Surrogate-model predictions

formula	functional	remark	work of separation [J/m2]
TiSi2(111) (Fddd)/TaN(11-20) (P-6m2) interface	ML-estimated r²SCAN+rVV10	-	3.01
hexagonal NiSb(10-10)/cubic Xe(111) interface	ML-estimated r²SCAN+rVV10	this method failed a lab check: work of separation	0.17
Fm-3m Au(111) on I41md NbP(001)	ML-estimated r²SCAN+rVV10	-	3.53
SnSe(100) (Pnma)/hexagonal CaIn2P2(10-12) interface	ML-estimated r²SCAN+rVV10	-	0.86
rhombohedral Sr3V2O8(01-12)/orthorhombic LaCrO3(100) interface	ML-estimated r²SCAN+rVV10	-	1.63
orthorhombic LaRh(010)/tetragonal Pt3Ge(112) interface	ML-estimated r²SCAN+rVV10	-	2.92
hexagonal Y5Ge3(10-10)/cubic Na(110) interface	ML-estimated r²SCAN+rVV10	-	0.95
Zr(0001)–GaN(11−20) interface	ML-estimated r²SCAN+rVV10	this method failed its lab check	3.18
orthorhombic Pd3B(010)/hexagonal ZnO(10-10) interface	ML-estimated r²SCAN+rVV10	this method failed a lab check: work of separation	1.52
P4/mmm FePt(001) on Cmcm LaRh(001)	ML-estimated r²SCAN+rVV10	-	3.3
cubic TiW(100) [bcc (100)]/trigonal HfS2(0001) interface	ML-estimated r²SCAN+rVV10	this method failed a lab check: work of separation	2.02
cubic TbMg(100)/cubic PtIn2(111) interface	ML-estimated r²SCAN+rVV10	-	2.53
tetragonal BaTiO3(100)/tetragonal ZnAl2Se4(100) interface	ML-estimated r²SCAN+rVV10	-	0.42
cubic Au(111)/orthorhombic CaH2(011) interface	ML-estimated r²SCAN+rVV10	this method failed a lab check: work of separation	1.2
Cu3Au(111)–Sb2O3(100) interface	ML-estimated r²SCAN+rVV10	this method failed a lab check: a work of adhesion's change between two substrates	0.52
RuAl(110)–V-terminated V3Si(001) interface	ML-estimated r²SCAN+rVV10	this method has passed no lab check, and failed one on pairs that react	4.21